Provenance: each value below was estimated by a machine-learned model emulating the named method, and none was calculated or measured. Some random noise has been added.

The ML-predicted r²SCAN prediction for the interface segregation energy (referenced to the dopant inside the semiconductor, negative if the best interface site attracts it) of the Al_i defect at the buried interface of WGe2 (MoSi2 type)-covered Si(100) (remark: an idealized interface) is about -2.8 eV.
What does ML-predicted r²SCAN give for the interfacial dopant segregation energy of an interstitial titanium atom at the boundary between SiGe(110) and a film of ZrGe2 (remark: an idealized interface)? -2.2 eV.
Going by ML-predicted HSE, the binding energy (positive if they attract) (between neutral defects) for a boron interstitial defect paired with the oxygen self-interstitial in ferroelectric orthorhombic HfO2 should be 4.99 eV.
The short answer is that the ML-predicted HSE association energy (energy released on pairing, with all species neutral) for sulfur occupying one Se site in the first coordination shell of chromium on the W sublattice in WSe2 monolayer is about 0.4 eV.
In the case of a complex of substitutional hafnium on the W site and substitutional titanium on the W site at nearest-neighbour separation in WSe2 monolayer, the binding energy (cost of moving the two defects far apart, all species neutral) from ML-predicted HSE is about 0.97 eV.
For the hafnium–zirconium complex (Hf_Si–Zrᵢ) in zinc-blende Si₀.₅Ge₀.₅ (F-43m, an ordered alloy), the pairing energy (neutral defects, positive = bound) at the ML-predicted HSE level of theory is 1.0 eV.
